1. amorphous Ta22.1Ba11.4O66.6: ML-r2SCAN+rVV10 (remark: a learned potential made the glass) mass density 6.94 g cm⁻³
2. amorphous germanium-antimony-selenium (6 at.% Ge, 33 at.% Sb and 61 at.% Se): ML-r2SCAN+rVV10 (remark: a learned potential made the glass) mass density 5.02 g cm⁻³